Note: every value here is a machine-learned estimate of the named method's result; none was calculated or measured. Some random noise has been added.

Based on estimated r2SCAN, the dopant segregation energy for the Ni_i defect at the buried interface of YAs-covered SiGe(100) (remark: an idealized interface) is estimated at -1.8 eV.
For one sulfur atom in place of a host Si atom at the Si(111) face beneath a layer of NbCr2 (remark: an idealized interface), estimated r2SCAN gives the interfacial dopant segregation energy as about -2.1 eV.
Here the relaxed separation work for Rh(111) on PtSi(011) (MnP structure) with 1.9e14 boron atoms per square centimetre trapped beneath the film (remark: not checked against measurements) is given by estimated r2SCAN as about 2.93 J m⁻².
The value we adopt for the estimated HSE06 binding energy Eb for neutral pair from neutral constituents (energy released on pairing) of As replacing O neighboring a B interstitial in monoclinic ZrO2 is about 2.88 eV.
The Eb (positive means attraction) for neutral pair from neutral constituents that estimated HSE06 assigns to Cl on Ge's site next to Ta on Ge's site in diamond-cubic Ge (Fd-3m) is 1.7 eV.
The estimated r2SCAN functional places the best-site segregation energy (interface minus semiconductor interior) for aluminum at a site normally held by Si at the plane of contact between NbPt2 and Si(111) (remark: an idealized interface) at -1.7 eV.
For the interfacial dopant segregation energy of one titanium atom in an interstitial position sitting between the NbSi2 film and the SiGe(100) surface (remark: an idealized interface), estimated r2SCAN yields -2.31 eV.
At the estimated r2SCAN level, the work of separation (relaxed separated slabs minus the joined interface, per unit area, with the impurity on its preferred side) for a layer of Cr(110) on a substrate of MgO(001) (rock salt structure) with 0.17 ML of hydrogen sandwiched between them (remark: not checked against measurements) is 0.79 J m⁻².
